Provenance: each value below was estimated by a machine-learned model emulating the named method, and none was calculated or measured. Some random noise has been added.

Going by ML-predicted r2SCAN, the interfacial work of separation (both surfaces relaxed, impurity retained by the one that binds it more strongly) for an overlayer of Pb(111) on Ta-ended 211 MAX-type Ta2AlC(0001) with an amount of Cl equivalent to 3/4 ML at the buried interface (remark: not checked against measurements) should be 0.1 J/m2.
Based on ML-predicted r2SCAN, the relaxed work of separation (impurity left on the energetically preferred surface) for In(101) on MoSi-ended Mo3Si(001) (A15 structure) with B impurities at 9.3e14 cm⁻² trapped beneath the film (remark: not checked against measurements) is estimated at about 1.5 J/m2.
Method: ML-predicted HSE06; property: trap binding energy (last interstitial only, all species neutral, positive if trapped); structure: an interstitial Na atom added to a vacancy whose nearest neighbours include one Be in Ge (Fd-3m); value: about 2.1 eV.
Question: For a complex of Sb substituting for Se and Na substituting for Zn at nearest-neighbour separation in zinc-blende ZnSe, what is the defect binding energy (pair and separate parts all uncharged, positive means bound) in ML-predicted HSE06? Answer: about 0.4 eV.
In the case of the W(110)/anti-CdI2-type Nb2C(0001) boundary decorated with C at 10.6 atoms per nm² (remark: not checked against measurements), the relaxed work of separation from ML-predicted r2SCAN is about 5.3 J/m2.
Entry for a substitutional Be atom at the boundary between Si(001) and a film of Nb3Sn (remark: an idealized interface): ML-predicted r2SCAN best-site segregation energy (interface minus semiconductor interior) = -2.50 eV.
The ML-predicted r2SCAN work of separation (relaxed separated slabs minus the joined interface, per unit area, with the impurity on its preferred side) for Mo(110) on Si-ended CoSi(111) (FeSi structure) with 2.0 atoms of Si per square nanometre between them (remark: not checked against measurements) is about 3.4 J/m².
For a system consisting of the O interstitial and the Zn interstitial on neighbouring sites in fluorite CaF2, the ML-predicted HSE06 defect binding energy (pair and separate parts all uncharged, positive means bound) is about 6.0 eV.
